Learned estimates of DFT results for real and hypothetical materials.

ML-HSE06 run on Hf3Sr24SiO32 in Pm-3m, cubic finished: predicted bandgap = 4.21 eV
ML-r2SCAN with HSE06 band edges run on Rh3Se8 on diamond(111) (remark: this method failed a lab check) finished: electron Schottky barrier = 3.85 eV
ML-r2SCAN with HSE06's shift run on amorphous Si82Ni12Al6 oxide (remark: a learned potential made the glass; this method failed a lab check) finished: predicted Tauc gap = 5.66 eV
ML-r2SCAN with HSE06 band edges run on SrMg3HfN4 in I41/a, Li on Mg's site (remark: further charges may be stable) finished: (0/1−) defect level above the top of the valence band = 0.62 eV